## Hf10MgPd2Ru5 (space group Fmmm, No. 69)
ML-DFT (r2SCAN) results
bulk modulus: 159 GPa

## NiGeAs (space group C2/m), (20-1) surface
ML-RPBE results
H adsorption energy (RPBE): 0.12 eV

## (11-1)-oriented NH4Sn(SO4)F surface (space group P2_1/c, No. 14), from the bulk band edges
ML-hybrid DFT (HSE06) results
ionization energy: 6.80 eV

## monolayer SnSe in contact with VTe2
ML-r2SCAN+rVV10 results
unrelaxed work of adhesion: 0.37 J m-2

## amorphous zinc gallium indium oxide (Zn0.71Ga0.16In0.13O1.145)
ML-DFT (r2SCAN) results
remark: a learned potential made the glass
static dielectric constant ε_0: 12.8

## U2Ir3Al (space group R-3m, No. 166)
ML-DFT (r2SCAN) results
estimated energy gap: 0.00 eV

## LiVHO (space group Ccce, No. 68)
ML-r2SCAN+rVV10 results
enthalpy of formation: -1.41 eV/atom

## Li3Mg2ZnAs3 (space group P3m1, No. 156)
ML-hybrid DFT (HSE06) results
estimated energy gap: 1.61 eV

## Sc2Pt3CoRh4 (space group P-4m2, No. 115)
ML-DFT (r2SCAN) results
ω_p: 3.59 eV

## interface between Ti3Cu4 and 3C-SiC(100)
ML-r2SCAN with HSE06 band edges results
remark: this method failed a lab check
n-type barrier height: 0.21 eV

## TiFe2Be4 (space group I4/mmm, No. 139)
ML-DFT (r2SCAN) results
estimated energy gap: 0.00 eV

## monolayer BiOI in contact with Tl(10-10)
ML-r2SCAN+rVV10 results
unrelaxed work of adhesion: 0.32 J m-2

## a-Sn-La-Zr-O-N (cation ratio Sn:La:Zr = 49:41:10, N/(N+O) = 0.46)
ML-r2SCAN+rVV10 results
remark: a learned potential made the glass
formation energy E_f: -1.91 eV/atom

## interface between Pd2Ga and AlGaAs2(001)
ML-r2SCAN with HSE06 band edges results
remark: this method failed a lab check
n-type barrier height: 1.03 eV

## Mn6CdGa2Sn3Se16 (space group Pnma, No. 62)
an ML model of an optimally tuned hybrid with spin-orbit coupling results
estimated energy gap: 1.64 eV

## ErPdGe (space group Imm2, No. 44)
ML-DFT (r2SCAN) results
electron-phonon resistivity at 300 K: 54 μΩ cm

## CuSe2(010) (Pnnm) contact to Ta2O5(110) (C2/c)
ML-r2SCAN+rVV10 with HSE06 band edges results
remark: this method failed a lab check
n-type barrier height: 3.08 eV

## ScTiRh (space group Imma, No. 74)
ML-DFT (r2SCAN) results
bulk modulus: 135 GPa

## AcYTa2O8 (space group P2/c, No. 13)
ML-DFT (r2SCAN) results
estimated energy gap: 4.73 eV

## a-Ta0.36Mg0.28Ti0.25Sc0.11Ox
an ML model of a learned potential results
density ρ: 5.42 g cm⁻³

## monolayer TiS3 in contact with Au(110)
ML-r2SCAN+rVV10 results
unrelaxed work of adhesion: 0.79 J m-2

## BP(110) (F-43m) on Rb2P3(011) (Fmmm)
ML-r2SCAN+rVV10 with HSE06 band edges results
VBO (BP relative to Rb2P3): -0.82 eV

## KBTi2O6 (space group C2/c, No. 15)
ML-DFT (r2SCAN) results
hole effective mass: 5.9 m0

## Mg2Ga4GeTe2Se7 (space group R3), Ge on Mg's site, in the growth that favours it most
ML-r2SCAN+rVV10 with HSE06 band edges results
remark: further charges may be stable
energy of defect formation with the Fermi level at the gap centre: 0.66 eV